| compound | space group | functional | effective mass (holes) [m_0] |
|---|---|---|---|
| triclinic C₉H₁₅FO₂ | P1, No. 1 | ML-r2SCAN+rVV10 | 12.1 |
| rhombohedral ThZnPN | R3̄m, No. 166 | ML-r2SCAN | 0.65 |